Surrogate-model predictions

Formula, Method, Remark, Work of separation [J/m²]
SrF2(110) [Fm-3m] on CuGaSe2(110) [I-42d], ML-estimated r2SCAN+rVV10, -, 0.67
Nb5Si3(110) [I4/mcm] on W2C(010) [Pbcn], ML-estimated r2SCAN+rVV10, -, 5.84
Mn5Ge3(10-10) [P63/mcm] on RbNdS2(10-14) [R-3m], ML-estimated r2SCAN+rVV10, this method failed a lab check: work of separation, 0.71
Tc(0001) [P63/mmc] on SrCaGe(001) [Pnma], ML-estimated r2SCAN+rVV10, this method failed a lab check: work of separation, 2.11
NdZn(110) [Pm-3m] on BaBiO3(10-1) [C2/m], ML-estimated r2SCAN+rVV10, this method failed a lab check: work of separation, 3.44
NiB(110) [Cmcm] on V8N(110) [P42/mnm], ML-estimated r2SCAN+rVV10, -, 5.82
P63/mmc NiAs(10-10) on Im-3m Nb(110), ML-estimated r2SCAN+rVV10, -, 3.22
TaSb2(10-1) [C2/m] on FeNi3(110) [Pm-3m], ML-estimated r2SCAN+rVV10, -, 2.72